Approximate values: calculated results with some random noise added.

The trap level Et − Ev (-2/-3) obtained with approximate DFT (r2SCAN) for Mg on the Hf site next to W on the Hf site (Mg(Hf)–W(Hf)) in m-hafnium oxide is about 4.86 eV.
Here the trap level Et − Ev (+2/0) for La on Zr's site next to La on Zr's site in ZrSiO4 (I41/amd) is given by approximate hybrid DFT (HSE06) as 0.44 eV.
Approximate hybrid DFT (HSE06) | Ge on Al's site next to Ti on Al's site in α-Al2O3 (R-3c) | trap level Et − Ev (-1/-2) | about 7.1 eV
Note that the approximate DFT (r2SCAN) trap level Et − Ev (+1/-1) for Si on the Sc site next to a missing O atom (Si(Sc)–v(O)) in C-type scandium oxide is 4.63 eV.
Property: trap level Et − Ev (-1/-4); system: Hf on the Zr site next to a missing Zr atom (Hf(Zr)–v(Zr)) in monoclinic zirconia (P2₁/c, no. 14) (remark: the host may rearrange around Hf_Zr–v_Zr(-1); Hf_Zr–v_Zr can rearrange into a lower defect); approximate DFT (r2SCAN) value: about 1.45 eV.
If approximate PBE0 is used for La on Al's site next to Ti on Al's site in alpha-Al2O3 (R-3c), the resulting trap level Et − Ev (+2/+1) is 1.02 eV.
Approximate hybrid DFT (HSE06) trap level Et − Ev (+2/+1) for Li on the Ga site next to the H interstitial (Li(Ga)–Hᵢ) in β-gallium oxide (remark: the host may rearrange around Li_Ga–H_i(+2)): about 0.67 eV.
The entry for Cl on S's site next to a vacancy of S in zinc-blende ZnS (F-43m) (remark: the host may rearrange around Cl_S–v_S(0); the host may rearrange around Cl_S–v_S(-1)) records the approximate DFT (r2SCAN) trap level Et − Ev (0/-1) as about 1.5 eV.
For Mg on the Hf site next to Ta on the Hf site (Mg(Hf)–Ta(Hf)) in HZO (Pc, no. 7, ordered alloy) (remark: some electrons of Mg_Hf–Ta_Hf(-5) may be the host's own; Mg_Hf–Ta_Hf(-5) may not be converged), the trap level Et − Ev (-2/-5) expected from approximate PBE0 is about 5.9 eV.
The value we adopt for the approximate PBE0 trap level Et − Ev (+1/0) of the F interstitial next to the H interstitial (Fᵢ–Hᵢ) in IGZO (P2/m, no. 10, ordered alloy) is 1.13 eV.
If you need the trap level Et − Ev (+2/0) for interstitial H next to interstitial H in HfO2 (Pca21), approximate hybrid DFT (HSE06) gives 3.74 eV.
What does approximate hybrid DFT (HSE06) give for the trap level Et − Ev (-1/-2) of O on F's site next to interstitial F in CaF2 (Fm-3m) (remark: O_F–F_i(-2) is lower with its parts further apart)? 4.63 eV.
The table lists the approximate DFT (r2SCAN) trap level Et − Ev (0/-1) for B on the C site next to B on the Si site (B(C)–B(Si)) in 4H-silicon carbide (P6₃mc, no. 186) as about 1.06 eV.
